About these data: all values are estimated by a machine-learned model of the named method and are neither calculated nor measured. Some random noise has been added.

Density functional theory with ML-HSE06 puts the binding energy (cost of moving the two defects far apart, all species neutral) for Fe at a site normally held by In next to the In monovacancy in In0.5Ga0.5As, with In and Ga in alternate (001) planes (the real alloy is mostly random) at about 0.1 eV.
Checked the ML-HSE06 defect binding energy (pair and separate parts all uncharged, positive means bound) for Mn at an interstitial site and the Zr_i defect in adjacent positions in the In2O3 lattice and got -0.56 eV.
At the ML-HSE06 level, the binding energy (energy released when two neutral defects form a neutral pair) for a pair of adjacent defects in SiC (P63mc) comprising the P_Si substitutional defect and an interstitial Ni atom is about 0.92 eV.
Estimated binding energy (cost of moving the two defects far apart, all species neutral) for As on the Se sublattice adjacent to interstitial Ti in bulk 2H-WSe2 (ML-HSE06): about 2.2 eV.
Note on Si occupying one Te site and C substituting for Te in adjacent positions in the zinc-blende ZnTe lattice (remark: all defects neutral): defect-defect binding energy with ML-HSE06 is about 0.5 eV.
ML-HSE06 defect binding energy (pair and separate parts all uncharged, positive means bound) for an extra Cl atom between lattice sites immediately neighbouring the Sc_Cd substitutional defect in zinc-blende CdTe: 2.04 eV.
Evaluating the binding energy (drop in energy from two distant neutral defects to one neutral pair) for the 1NN complex of one Hf atom in place of a host Ga atom with Br substituting for As in zinc-blende GaAs with ML-HSE06 gives -0.1 eV.
Modelling a defect pair in zinc-blende ZnSe with substitutional Ti on the Zn site next to the V_Se defect with ML-HSE06, one finds that the neutral-pair binding energy (positive when the pair is more stable than its separate neutral parts) is 1.1 eV.
Q: What is the ML-HSE06 neutral-state binding energy for θ-Al2O3 with Se at a site normally held by O sitting right next to one Cu atom in place of a host Al atom? A: 1.8 eV.
Note on Mg at a site normally held by B adjacent to one Si atom in place of a host B atom in zinc-blende BAs: pairing energy (isolated neutral defects minus neutral pair, positive if bound) with ML-HSE06 is 1.60 eV.
ML-HSE06 neutral-pair binding energy (positive when the pair is more stable than its separate neutral parts) for ZnSe (F-43m) with an extra Au atom between lattice sites sitting right next to the Bi_Se substitutional defect: 1.13 eV.
